Rough figures, taken from calculations and perturbed at random.

Modelling Cl as an interstitial at the interface of Ge on Si(110) (1.59×10¹⁴ per cm²) (remark: another sort of site lies lower) with approximate HSE06 hybrid DFT, one finds that the energy relative to the main interface site (as an interstitial, in the interior of Si) is 0.1 eV.
Estimated energy relative to the main interface site (in place of Si, in the third atomic layer of Si) for N_Ge or N_Si at the Ge/Si(001) interface (1.69×10¹⁴ per cm²) (remark: another sort of site lies lower) (approximate r2SCAN meta-GGA): about 0.03 eV.
Density functional theory with approximate r2SCAN meta-GGA puts the energy relative to the main interface site (in place of P, in the third atomic layer of In0.5Ga0.5P) for the In0.5Al0.5P/In0.5Ga0.5P(001) heterostructure with an interfacial P atom replaced by Bi (1.55×10¹⁴ per cm²) at about 0.00 eV.
For the energy relative to the main interface site (in place of Si, in the interior of Si0.75Ge0.25) of Te_Ge or Te_Si at the Si0.75Ge0.25/Si(001) interface (1.69×10¹⁴ per cm²) (remark: the alloy is an ordered stand-in), approximate r2SCAN meta-GGA yields about 0.05 eV.
When the B-on-Ga or B-on-In substitutional defect at the interface of In0.5Ga0.5P on (001) GaAs (1.56×10¹⁴ per cm²) is treated with approximate HSE06 hybrid DFT, the energy relative to the main interface site (in place of Ga, in the interior of In0.5Ga0.5P) is 0.11 eV.
For a system consisting of C in place of Ge at the interface of GaAs on Ge(110) (1.46×10¹⁴ per cm²), the approximate r2SCAN meta-GGA energy relative to the main interface site (in place of Ge, in the second atomic layer of Ge) is 0.19 eV.
Approximate r2SCAN meta-GGA puts the energy relative to the main interface site (in place of Si, in the third atomic layer of Si) for Tl_Ge or Tl_Si at the Si0.75Ge0.25/Si(001) interface (1.69×10¹⁴ per cm²) (remark: the alloy is an ordered stand-in) at about 0.1 eV.
We report the approximate r2SCAN meta-GGA energy relative to the main interface site (in place of Ge, in the interior of Ge) for Be in place of Ge or Si at the interface of Ge on Si(111) (1.95×10¹⁴ per cm²) as about -0.2 eV.
The value we adopt for the approximate r2SCAN meta-GGA energy relative to the main interface site (in place of Si, in the sixth atomic layer of Si) of N_Ge or N_Si at the Si0.5Ge0.5/Si(001) interface (1.69×10¹⁴ per cm²) (remark: another sort of site lies lower; the alloy is an ordered stand-in) is about 0.17 eV.
With approximate r2SCAN meta-GGA, the energy relative to the main interface site (as an interstitial, in the interface) for Li as an interstitial at the interface of Si0.75Ge0.25 on Si(110) (1.19×10¹⁴ per cm²) (remark: the alloy is an ordered stand-in) is 0.03 eV.
With approximate r2SCAN meta-GGA, the energy relative to the main interface site (in place of Si, in the interior of Si0.5Ge0.5) for B_Ge or B_Si at the Si0.5Ge0.5/Si(001) interface (1.69×10¹⁴ per cm²) (remark: the alloy is an ordered stand-in) is about 0.00 eV.
Estimated energy relative to the main interface site (in place of Ge, in the interior of Si0.5Ge0.5) for Sb in place of Ge or Si at the interface of Si0.5Ge0.5 on Si(110) (1.19×10¹⁴ per cm²) (remark: the alloy is an ordered stand-in) (approximate HSE06 hybrid DFT): 0.00 eV.
The approximate r2SCAN meta-GGA energy relative to the main interface site (in place of Si, in the second atomic layer of Si) for Sb in place of Ge or Si at the interface of Si on Si0.75Ge0.25(001) (1.66×10¹⁴ per cm²) (remark: the alloy is an ordered stand-in) is 0.04 eV.
For P in place of N at the interface of Al0.25Ga0.75N on GaN(0001) (2.85×10¹⁴ per cm²), approximate HSE06 hybrid DFT gives the energy relative to the main interface site (in place of N, in the fourth atomic layer of GaN) as about 0.00 eV.
The energy relative to the main interface site (in place of N, in the interior of GaN) obtained with approximate HSE06 hybrid DFT for the Al0.25Ga0.75N/GaN(0001) heterostructure with an interfacial N atom replaced by As (2.85×10¹⁴ per cm²) is about 0.06 eV.
Applied to the AlN/GaN(0001) heterostructure with an interfacial N atom replaced by O (2.85×10¹⁴ per cm²), approximate r2SCAN meta-GGA gives the energy relative to the main interface site (in place of N, in the second atomic layer of GaN) as about 0.08 eV.
The predicted energy relative to the main interface site (in place of Si, in the seventh atomic layer of Si) for Be in place of Si at the interface of GaP on Si(001) (1.69×10¹⁴ per cm²), using approximate r2SCAN meta-GGA, is 1.06 eV.
The approximate HSE06 hybrid DFT energy relative to the main interface site (in place of Si, in the interior of Si) for Ga_Ge or Ga_Si at the Si0.5Ge0.5/Si(001) interface (1.69×10¹⁴ per cm²) (remark: the alloy is an ordered stand-in) is about 0.30 eV.
